Machine-learning estimates, not calculations

Calculations on the Ca_Hf-Mo_Hf complex in monoclinic HfO2 with ML-predicted HSE06 yield a binding energy (positive if they attract) (Ca_Hf(0) + Mo_Hf(+2) + h⁺ → Ca_Hf–Mo_Hf(+3)) of 0.23 eV.

With estimated HSE06, we obtain for the first-neighbour pair formed by the Se-on-O substitution and an extra Co atom between lattice sites in θ-Al2O3 an association energy for Se_O(0) + Co_i(0) → Se_O–Co_i(0) of 0.43 eV.

Calculations on the F_N-Ga_i complex in wurtzite GaN with ML-estimated HSE06 yield a pair binding energy at total charge +3 of 0.29 eV.